Predictions of a model fitted to DFT for materials that may not exist.

Calculations on melt-quenched amorphous Si0.4La0.35Al0.25O1.7 with ML-DFT (r2SCAN) (remark: a learned potential made the glass) yield a predicted gap with tail states of 4.44 eV.